{"compound": "HfS2", "space_group": "P-3m1", "system": "Nb on Hf's site", "method": "ML-HSE06", "remark": "further charges may be stable", "donor level (+/0) above E_v [eV]": 0.97}
{"compound": "SnO", "space_group": "Pbcm", "system": "In on Sn's site", "method": "ML-r²SCAN+rVV10 with HSE06 band edges", "remark": "further charges may be stable", "donor level (+/0) above E_v [eV]": 0.55}
{"compound": "SrTeON₂", "space_group": "P1, no. 1", "system": "N vacancy", "method": "ML-DD-RSH-CAM", "remark": "further charges may be stable", "donor level (+/0) above E_v [eV]": 1.75}
{"compound": "Al6PCN8", "space_group": "C222", "system": "N on Al's site", "method": "ML-r²SCAN with HSE06 band edges", "remark": "further charges may be stable", "donor level (+/0) above E_v [eV]": 1.16}
{"compound": "InAl₃N₄", "space_group": "Pmn2₁, no. 31", "system": "Al self-interstitial", "method": "ML-r²SCAN with HSE06 band edges", "remark": "further charges may be stable", "donor level (+/0) above E_v [eV]": 3.67}
{"compound": "HgZnSe₂", "space_group": "Pna2₁, no. 33", "system": "interstitial H atom", "method": "ML-DD-RSH-CAM", "remark": "further charges may be stable", "donor level (+/0) above E_v [eV]": 1.44}
{"compound": "Ga2TiO5", "space_group": "R-3", "system": "interstitial O", "method": "ML-r²SCAN with HSE06 band edges", "remark": "further charges may be stable", "donor level (+/0) above E_v [eV]": 1.45}
{"compound": "Ga₂SnS", "space_group": "I-42d, no. 122", "system": "S-on-Ga antisite", "method": "ML-HSE06", "remark": "further charges may be stable", "donor level (+/0) above E_v [eV]": 0.13}
{"compound": "SrLaSbTe", "space_group": "R3m", "system": "Ag on Sb's site", "method": "ML-HSE06", "remark": "further charges may be stable", "donor level (+/0) above E_v [eV]": 0.20}
{"compound": "BaSrZr2S6", "space_group": "P21", "system": "interstitial Al", "method": "ML-r²SCAN+rVV10 with HSE06 band edges", "remark": "further charges may be stable", "donor level (+/0) above E_v [eV]": 1.86}
{"compound": "TbErAg₂Se₄", "space_group": "Cmm2, no. 35", "system": "Hf replacing Tb", "method": "ML-HSE06", "remark": "further charges may be stable; 4f levels left out", "donor level (+/0) above E_v [eV]": 1.42}
{"compound": "columbite-type ZnV₂O₆", "system": "F replacing O", "method": "ML-r²SCAN with HSE06 band edges", "remark": "further charges may be stable", "donor level (+/0) above E_v [eV]": 2.53}